# ML estimates (not first-principles results)

[ML-r²SCAN] film of WNi₄ on Si(110), with Ge segregation: specific interfacial energy = -0.35 J m⁻²
[ML-HSE] Ba4W3S7 (space group Fm-3m), Ba on S's site (remark: further charges may be stable): transition level ε(0/−1) measured from the VBM = 1.37 eV
[ML-r²SCAN] cubic NbW₃ (210) surface (space group Pm3̄n, #223): work function = 4.34 eV
[ML-r2SCAN+rVV10] cubic Li₂CdCl₄ (space group Fd3̄m, #227): electron effective mass m* = 0.47 mₑ
[ML-HSE06+SOC] In0.0625Al0.5Ga0.4375Sb/Al0.875Ga0.125P0.5625Sb0.4375 on GaAs(001) (remark: this method failed a lab check): conduction band offset Ec(Al₀.₈₇₅Ga₀.₁₂₅P₀.₅₆₂₅Sb₀.₄₃₇₅) − Ec(In₀.₀₆₂₅Al₀.₅Ga₀.₄₃₇₅Sb) = -0.04 eV
[ML-r²SCAN] triclinic PbNiF₆ (11̄1) surface (space group P1̄, #2), from the bulk band edges: E_vac − E_VBM = 9.20 eV
[ML-HSE] Al2Fe2CuNi3O10 (space group P21): optical dielectric constant = 4.46
[ML-r2SCAN+rVV10] rhombohedral RaGa₂Br₆ (space group R3, #146): electron effective mass m* = 0.93 mₑ